Estimates, from a fitted model

For each compound: ML-estimated heat of formation [eV/atom]; ML-estimated volume per atom V₀ [Å³ per atom]
UP2O8, -2.75 14.7
PaFeO4, -2.90 12.3